Estimates from a network trained on simulations for possibly hypothetical materials (not simulated directly):

With ML-r2SCAN, we obtain for TiPtSi in F-43m a static dielectric constant of 22. With ML-r2SCAN, we obtain for Ag2GeHgS4 in Pc a static dielectric constant of 13. Calculations on As2Ru in Pnnm with ML-HSE06 yield a static dielectric constant of 28. With ML-r2SCAN, we obtain for BaFe4O12Sb2 in I4/m a static dielectric constant of 17. With ML-r2SCAN and r2SCAN+rVV10, we obtain for NH4Sc(CO3)(OH)2 in Pnma a static dielectric constant of 7. With ML-r2SCAN+rVV10, we obtain for Mg2HfSe4 in Cmmm a static dielectric constant of 21. Calculations on MgSc2Te4 in Pnma with ML-r2SCAN+rVV10 yield a static dielectric constant of 16. With ML-r2SCAN, we obtain for AlN3Sc2 in Cmc2_1 a static dielectric constant of 15. Calculations on MgTe2Zn in P-4m2 with ML-r2SCAN yield a static dielectric constant of 9. With ML-r2SCAN and r2SCAN+rVV10, we obtain for GaGeSbSe in P3m1 a static dielectric constant of 12. With ML-r2SCAN and r2SCAN+rVV10, we obtain for KLaSe2 in R-3m a static dielectric constant of 12. With ML-PBE0, we obtain for Er4KO24Ta2TlW4 in C2 a static dielectric constant of 17. With ML-r2SCAN and r2SCAN+rVV10, we obtain for Tl2Se3 in C2/c a static dielectric constant of 45. With ML-r2SCAN and r2SCAN+rVV10, we obtain for Al2S5Sr2 in P1 a static dielectric constant of 10. With ML-r2SCAN+rVV10 and HSE06, we obtain for Cs2ZnVS4 in Fddd a static dielectric constant of 7. With ML-r2SCAN+U and HSE06, we obtain for Be4F24Mn7Zn in Ccce a static dielectric constant of 7. With ML-r2SCAN, we obtain for NaGaRh4O8 in I41/amd a static dielectric constant of 11. Calculations on Cu8Fe2O5(AsO4)4 in P-6c2 with ML-r2SCAN+U and HSE06 yield a static dielectric constant of 10. Calculations on BaSr3Nb2N6 in C2/c with ML-r2SCAN and r2SCAN+rVV10 yield a static dielectric constant of 15. Calculations on As4CaHgSi2 in I-4 with ML-r2SCAN yield a static dielectric constant of 19. Calculations on BiNO5Zn in Cm with ML-r2SCAN yield a static dielectric constant of 13. With ML-r2SCANh, we obtain for AuBa2O6Sc in R-3m a static dielectric constant of 20. Calculations on TeV in P2/c with ML-r2SCAN and HSE06 yield a static dielectric constant of 13. With ML-PBEsol+U, we obtain for BeV2O4 in P21/c a static dielectric constant of 13. Calculations on Y2Na2O2SeS in P63 with ML-r2SCAN yield a static dielectric constant of 13. With ML-r2SCAN+U and HSE06, we obtain for CrO6SbTl in P4_2nm a static dielectric constant of 20. Calculations on NaO3Ta in P-6m2 with ML-r2SCANh yield a static dielectric constant of 51. With ML-r2SCAN, we obtain for CsF12Fr4NaSc2 in P-1 a static dielectric constant of 9. Calculations on CuF6Li2Sr in P2_1/c with ML-r2SCAN and HSE06 yield a static dielectric constant of 8. With ML-r2SCAN, we obtain for CaHg3Mg8O12 in R-3m a static dielectric constant of 10. With ML-r2SCAN and r2SCAN+rVV10, we obtain for BiErTe3 in P3_221 a static dielectric constant of 30. Calculations on C17H8F3N5 in P-1 with ML-r2SCAN yield a static dielectric constant of 4.2.